Estimated by a model fitted to DFT

* alpha-Al2O3 (#167), Cu interstitial adjacent to an Al-site vacancy: surrogate HSE06 (remark: shallow levels aren't counted) transition level above valence band (+1/0) 1.1 eV
* monoclinic HfO2 (P21/c), Y on Hf's site next to interstitial vanadium (V, which isn't a vacancy): surrogate HSE06 binding energy (positive if they attract) (Y_Hf(-1) + vanadium_i(-1) → Y_Hf–vanadium_i(-2)) 0 eV
* cubic BN, substitutional Ga impurity at the B site adjacent to a substitutional Be impurity at the B site: estimated HSE06 binding energy (positive if they attract) (between neutral defects) 0.26 eV
* 4H-SiC (P63mc), Cl on C's site next to Cl on C's site: ML-HSE06 binding energy (positive if they attract) (Cl_C(+3) + Cl_C(+3) → Cl_C–Cl_C(+6)) -3.21 eV
* 2H-WSe2 (P63/mmc), Al on W's site next to Ni on W's site: ML-estimated HSE06 binding energy (positive if they attract) (Fermi level at the conduction band's bottom) -1.08 eV
* hexagonal GeO2, Ge-site vacancy adjacent to a substitutional Ti impurity at the Ge site: estimated HSE06 (remark: shallow levels aren't counted) transition level above valence band (+1/0) 1.13 eV
* HfZrO4 (Pc), Li on Zr's site next to Ta on Hf's site, an ordered alloy: ML-predicted HSE06 binding energy (positive if they attract) (between neutral defects) 3.98 eV
* cubic BAs (F-43m), interstitial C next to interstitial H: ML-predicted HSE06 (remark: shallow levels aren't counted) transition level above valence band (0/-1) 1.1 eV
* zinc-blende GaAs (F-43m), Sc on Ga's site next to a vacancy of Ga: estimated HSE06 binding energy (positive if they attract) (between neutral defects) 0.14 eV
* Y3Al5O12 (Ia-3d), Ge migration by the interstitial mechanism, garnet, charge +4: estimated HSE06 migration barrier 1.42 eV
* cubic Y2O3, substitutional N impurity at the O site adjacent to a substitutional Cl impurity at the O site: ML-predicted HSE06 (remark: shallow levels aren't counted) transition level above valence band (+1/0) 2.21 eV
* α-quartz SiO2, interstitial H diffusion, q = -1: ML-estimated r2SCAN migration barrier 0.73 eV